Estimates from a network trained on simulations for materials that may not exist

ML-r²SCAN run on Sn2Sr [P6_3/mmc, no. 194] finished: plasma frequency = 1.5 eV
ML-r²SCAN run on Ba4Sr2Ni3O9 [P3221] finished: direction-averaged coefficient of linear thermal expansion (CLTE) at 300 K = 13 ×10⁻⁶ K⁻¹
ML-r²SCAN run on Cr3S12Sb3Ti3Zr [F-43m, no. 216] finished: plasma frequency = 1.0 eV
ML-r²SCAN run on CuPrSb2 [P4/nmm, no. 129] finished: bulk resistivity at room temperature = 25 micro-ohm cm
ML-r²SCAN+U run on MgO6TeZr [P-1, no. 2] (remark: without LO-TO splitting) finished: highest optical phonon frequency at Γ = 774 cm-1
ML-r²SCAN run on La6Zr2Co5Mo [Pnma], (201) surface finished: E_vac − E_F = 2.8 eV
ML-HSE06 with spin–orbit coupling run on Zn0.5Cd0.5Se/Si0.84375Ge0.15625 on InP(001) (remark: this method failed a lab check) finished: valence-band edge of Zn0.5Cd0.5Se above that of Si0.84375Ge0.15625 = -0.9 eV
ML-r²SCAN run on (110)-oriented Na2NiO4Ti surface [P2/m, no. 10] finished: surface formation energy = 0.8 J/m2
ML-r²SCAN+rVV10 run on Ibam SiS2(100) on R-3m RbLuO2(0001) (remark: this method failed a lab check) finished: work of separation (WoS) = 0.2 J/m2
ML-r²SCAN with HSE06 band edges run on AlGaN2(0001) with a NiBi2 overlayer (remark: this method failed a lab check) finished: Schottky barrier height for electrons = 1.4 eV
ML-r²SCAN with HSE06's shift run on amorphous 45.8GeO2·11.7P2O5·21.2ZrO2·21.2SiO2 (remark: a learned potential made the glass; this method failed a lab check) finished: estimated Tauc optical gap = 5.7 eV
ML-r²SCAN, quasi-harmonic to first order run on Nb4Mo3Rh [Pmm2] finished: direction-averaged linear expansion coefficient α_L(300 K) computed with the r2SCAN functional = 6 ×10⁻⁶ K⁻¹
ML-r²SCAN+rVV10 run on Hg2I2N [P2_1/c, no. 14] finished: estimated energy band gap = 1.8 eV
ML-r²SCAN run on Co61B18C21 metallic glass (remark: a learned potential made the glass; the modulus is about 15% above a fully relaxed glass's) finished: modulus of elasticity in tension = 198 GPa
ML-r²SCAN+D4 run on ZnMoO2F4 [Pmn21] finished: bulk modulus K = 41 GPa
ML-r²SCAN+rVV10 run on a-Ti0.69Sn0.31O0.633N0.911 (remark: a learned potential made the glass) finished: formation energy E_f = -1.8 eV atom⁻¹